Estimates, from a fitted model

ML-estimated band gap [electron volts]:
Cd0.25Hg0.75Te = 0.13
PbTi0.12Sn0.88O3 = 3.46
LaCuTeO0.97Se0.03 = 2.28
HgMnSr2Te4 = 1.27
As2BSe4 = 1.80
InSb0.99Bi0.01 = 0.17
trigonal ScH2.755F0.145 (space group #165) = 2.52
AgBiSe1.5S0.5 = 0.56
FeZn4GaO7 = 2.68
rhombohedral AlF6In (space group #148) = 8.18
LiYS2 = 3.60
Rb2.9Cs0.1PS4 = 3.60
BaCsP = 1.40
Dy15Ga8N25 = 2.56
Pr(GaO2)3 = 4.34
FeSbSe2Te = 0.54
BiGe2I3Se2 = 1.47
Ba1.85Sr0.15AsSbSe5 = 1.38
Cs2NaCaCl6 (space group Fm-3m) = 7.13
Al0.99In0.01Sb = 1.68
Gd0.02Sm1.98CN2O2 = 4.26
BaO14Te5Yb2 = 2.93
PbAlLiO4 = 2.99
P3RhSi3 = 1.68